Estimated by a model fitted to DFT

{"formula": "cubic ScPt(110)/perovskite GdGaO3(110) interface", "xc": "ML-estimated r2SCAN+rVV10", "remark": "this method failed a lab check: work of separation", "work of separation [J/m²]": 1.79}
{"formula": "cubic YB6(110)/orthorhombic Sr2Ta2O7(010) interface", "xc": "ML-estimated r2SCAN+rVV10", "remark": "this method failed a lab check: work of separation", "work of separation [J/m²]": 1.89}